formula; space group; case; functional; remark; result
MnIr; Pmma; -; ML-r²SCAN; -; ΔH_f -0.39 eV atom⁻¹
Sc3Al9Co4O24; R3m; -; ML-HSE06; -; ΔH_f -2.80 eV atom⁻¹
(Ti,Mg)O_x-inserted amorphous SiO2/HfO2 (inserted cations: 75% Ti, 25% Mg); -; -; ML-r²SCAN; "a learned potential made the glass; this method failed a lab check; the HfO2 is largely crystalline"; ΔV_T -0.132 V
amorphous Y2O3/ZnO-doped TiO2 (15.6 mol% Y2O3 and 5.8 mol% ZnO); -; -; ML-r²SCAN+rVV10; a learned potential made the glass; formation energy per atom -3.44 eV atom⁻¹
Ba6BiSb2At3; C2/m; Bi_i center; ML-HSE06; further charges may be stable; acceptor ionization energy (0/−1) 0.94 eV
SrWO4; I4_1/a; C_O center; ML-r²SCAN with HSE06 band edges; further charges may be stable; (+1/0) level relative to the valence band maximum 3.22 eV
Co3Be on ZrO2; -; -; ML-r²SCAN; "a learned potential made the glass; this method failed a lab check"; Φ_m,eff 4.21 eV
Nb3Cr2MoP6O27; C2/m; (131) surface; ML-r²SCAN+U+rVV10; -; VBM depth below vacuum 6.18 eV
ZnInGaSe4; I-4; carriers: electrons; ML-HSE06 with spin-orbit coupling where it matters, over all directions; -; average electron effective mass 0.174 m₀
Bi2MnO4; Imm2; at 300 K; ML-r²SCAN+U; -; lattice contribution to thermal conductivity in the isotopically pure limit 2.32 W m⁻¹ K⁻¹
amorphous N87Y10W3; -; -; ML-r²SCAN; "a learned potential made the glass; the modulus is about 15% above a fully relaxed glass's"; elastic modulus (E) 55 GPa
amorphous Ti72P28 oxide; -; -; ML-r²SCAN; a learned potential made the glass; static dielectric constant ε_0 17.7
amorphous Si52B38Mg10 oxynitride with 50% N; -; -; ML-r²SCAN+rVV10; a learned potential made the glass; mass density ρ_m 2.46 g/cm3
TlYP2Se6; P2_1; -; ML-r²SCAN+rVV10; -; average electron effective mass 1.18 m₀
interface of InxGa1−xP (x = 0.25) with Al0.3125Ga0.6875As0.9375Sb0.0625 on GaAs(001); -; -; ML-HSE06 + SOC; this method failed a lab check; CBM of Al0.3125Ga0.6875As0.9375Sb0.0625 relative to In0.25Ga0.75P -0.02 eV
Mg6CdNiO8; P4/mmm; 300 K; ML-r²SCAN; -; lattice contribution to thermal conductivity in the isotopically pure limit 15.4 W m⁻¹ K⁻¹
BaS(100) (Fm-3m)/FeSi2(201) (Cmce) interface; -; -; ML-r²SCAN+rVV10; this method failed a lab check; work of interfacial separation 0.93 J/m²
HfSn on GaN(10-10); -; -; ML-r²SCAN; -; specific interface energy γ_i -0.18 J/m²
amorphous W77Y23; -; -; ML-r²SCAN; a learned potential made the glass; formation energy per atom 0.49 eV atom⁻¹
Li3PO4(110) (lithiophosphate structure)/V(110) interface; -; -; ML-r²SCAN+rVV10 with HSE06 band edges; -; Schottky barrier to the conduction band 3.49 eV
MgMnS2; P-4m2; -; ML-r²SCAN; without LO-TO splitting; highest optical phonon frequency at Γ 334 cm⁻¹
Sr4Nb2O9; P-3c1; -; ML-r²SCAN+U; -; ΔH_f -3.17 eV atom⁻¹
FeSn12Ge4Ru; Cm; -; ML-r²SCAN; -; plasma energy 1.79 eV
Sn3Sb3C2; P6_322; (30-31) surface; ML-r²SCAN; -; specific surface energy 0.40 J/m²
amorphous B11Ni77W12; -; -; ML-r²SCAN; a learned potential made the glass; formation energy per atom 0.04 eV atom⁻¹
Mg8HgS9; P-1; -; ML-HSE06; -; predicted energy band gap 2.66 eV
Bi2O2Se; C2/c; -; ML-r²SCAN; -; clamped-ion permittivity ε_∞ computed with the r2SCAN functional 9.7
Pd2NbSn; I4/mmm; (001) surface; ML-r²SCAN; -; specific surface energy 1.45 J/m²
V12WSi3; Pmmm; -; ML-r²SCAN; -; predicted energy band gap 0.00 eV
amorphous As34Ge36Se30; -; -; ML-r²SCAN+rVV10; a learned potential made the glass; mass density ρ_m 4.80 g/cm3
BaAl2Si2O8; P21/c; Si on Al's site, in the growth that favours it most; ML-r²SCAN with HSE06 band edges; further charges may be stable; formation energy with the Fermi level at midgap -0.78 eV
Mg2RhF8; C2/m; -; ML-HSE06; -; predicted energy band gap 2.35 eV